## Y12Sn10Sb3Te14Se3 (P2/m)
ML-HSE results
estimated Eg: 0.00 eV